V_O migration in Bi2OTe2 in P4/nmm (ion charge: -2, path: the easiest) was studied in ML-HSE06 on a learned potential's paths, where its migration barrier equals 0.53 eV. Within ML-r2SCAN, HoBi2O4I in P4/mmm (remark: without LO-TO splitting) is found to have a top zone-centre optical mode of 537 cm^-1. Within ML-r2SCAN, crystalline Mo3Ta on amorphous Al2O3 with 7 O/nm² between them (remark: a learned potential made the glass) is found to have an unrelaxed W_sep of 1.78 J/m². the TaNi3/In2AsP (001) interface was studied in ML-r2SCAN with HSE06 band edges (remark: this method failed a lab check), where its n-type SBH equals 0.04 eV.